Values estimated by a neural network for known or invented materials (not calculations):

A (11-1) slab of H12Li2N6O7SSi3 (space group C2/c, #15) (from the bulk band edges) was studied in ML-HSE06, where its ionization energy equals 6.9 eV. B11H41P6 (space group P222_1, #17) was studied in ML-DD-r²SCANH with spin-orbit coupling, where its estimated band gap equals 9.3 eV. Within ML-r2SCAN, KRbLi2Ce2O6 (space group Cmcm) is found to have a mean electron mass of 39 m_e. Within ML-r2SCAN, YMg2Pd3 (space group P4/mmm) is found to have an energy of formation of -0.7 eV/atom.